crystal, symmetry, method, bulk modulus [GPa]
Pt3Te2, C2/m, ML-r2SCAN, 101
Co2CrV3(PO4)6, P1, ML-r2SCAN+U, 153